Machine-learning estimates, not calculations

According to estimated HSE06, Mn_i [0] in LiTaO3 (rhombohedral) has a kinetic barrier to long-range diffusion of 0.96 eV. At the ML-estimated HSE06 level, a nearest-neighbor pair of substitutional fluorine on the carbon sublattice and aluminum replacing a silicon atom in 4H-SiC shows a pair binding energy (Al_Si(-1) + F_C(+1) → Al_Si–F_C(0)) of 1.39 eV. According to estimated HSE06, the nearest-neighbour pair of an interstitial Cu atom and the Si_Ga substitutional defect in zinc-blende GaP (remark: shallow levels aren't counted) has a location of ε(+2/0) above the valence band edge of 1.38 eV. At the ML-HSE06 level, the Al_Mo-N_S pair in molybdenite (MoS2) (P63/mmc) shows a reaction energy gain for Al_Mo(-1) + N_S(-1) → Al_Mo–N_S(-2) of -0.07 eV. At the ML-predicted HSE06 level, an In atom occupying a Hf site next to a Lu_Hf substitution in ferroelectric orthorhombic HfO2 shows a defect-pair binding energy for In_Hf(+1) + Lu_Hf(0) → In_Hf–Lu_Hf(+1) of 0.77 eV. At the surrogate r2SCAN level, O substituting Ti and migrating via a Ti vacancy in TiN (Fm-3m) (rock-salt) shows a rate-limiting migration barrier of 4.12 eV. At the surrogate HSE06 level, Ba on the Ga site next to Y substituting for Zn in InGaZnO4 (P2/m) (an ordered alloy) shows a binding energy of the complex formed via Ba_Ga(0) + Y_Zn(+1) → Ba_Ga–Y_Zn(+1) of 0.19 eV. At the ML-HSE06 level, the H_i defect directly beside interstitial K in cubic Sc2O3 (Ia-3) shows a reaction energy gain for H_i(-1) + K_i(+1) → H_i–K_i(0) of 0.54 eV. At the ML-r2SCAN level, Br_int^-1 in Ge (Fd-3m) (diamond-cubic) shows a diffusion barrier of 1.19 eV. At the estimated HSE06 level, the I_O substitutional defect next to one As atom in place of a host O atom in hexagonal La2O3 (P-3m1) shows an energy gain upon As_O(+1) + I_O(+1) → As_O–I_O(+2) of 0.84 eV. At the ML-estimated HSE06 level, substitutional Zr on the Zn sublattice diffusing with a Zn vacancy with charge 0 in ZnS (zinc-blende) shows a migration barrier of 1.6 eV. According to ML-r2SCAN, the +2 state of S atom at an interstitial site in Al2O3 (C2/m) (θ-phase) has a migration barrier of 0.78 eV. At the ML-estimated HSE06 level, Ba on Y's site next to interstitial K in bixbyite Y2O3 shows a binding energy (positive if they attract) (Fermi level at the conduction band's bottom) of -0.01 eV. At the estimated HSE06 level, one Cl atom in place of a host O atom and Al at a site normally held by Mg side by side in MgO (Fm-3m) shows a binding energy, neutral complex from neutral partners of 0.34 eV. At the estimated HSE06 level, one Mn atom in place of a host Ga atom and Mn at a site normally held by Ga on neighbouring sites in wurtzite GaN (P63mc) shows a binding energy with the Fermi level at the conduction band's bottom of -0.23 eV. According to estimated r2SCAN, the interstitial Ca atom [+2] in orthorhombic YF3 has a migration enthalpy of 1.6 eV. According to surrogate HSE06, Si substituting for N as a nearest neighbour of one Cr atom in an interstitial position in β-Si3N4 (remark: shallow levels aren't counted) has a transition level above valence band (0/-1) of 4.3 eV. According to surrogate HSE06, Cl on the O sublattice as a nearest neighbour of the Cl interstitial in rutile GeO2 (P42/mnm) has a complex binding energy for total charge 0 of 0.91 eV. At the surrogate r2SCAN level, the +3 state of Hf(i) in GaAs (F-43m) (zinc-blende) shows a migration barrier of 1.91 eV. According to ML-predicted HSE06, Fe(i) [0] in SiO2 (P3221) (α-quartz) has a migration barrier of 0.34 eV. At the ML-estimated HSE06 level, interstitial Mn beside Na replacing a Sr atom in tetragonal SrTiO3 shows a binding energy for E_F pinned at the conduction band's bottom of 0.15 eV. At the surrogate HSE06 level, a complex of Se substituting for Si and substitutional Ag on the Si site at nearest-neighbour separation in c-Si (remark: shallow levels aren't counted) shows a transition level for +2/+1 relative to the VBM of 0.02 eV. At the estimated HSE06 level, a complex of a selenium atom occupying a nitrogen site and zinc substituting for aluminum in wurtzite AlN (remark: shallow levels aren't counted) shows a ε(+4/+2) above the valence band maximum of 0.11 eV. At the ML-estimated HSE06 level, W on interstitial sites carrying total charge 0 in Cu2O (Pn-3m) (cuprite) shows an activation energy for migration of 1.11 eV.